compound; space group; method; formation enthalpy [eV per atom]
Sc4Co8MoPd3O24; P2_1/c; ML-r2SCAN+U; -1.9
Ag2SF6; P4_2/mnm; ML-DFT (r2SCAN); -1.5
ZrVGaW; Pmma; ML-DFT (r2SCAN); -0.2
FrK(SH)(SeH); Pm; ML-r2SCAN+rVV10; -0.8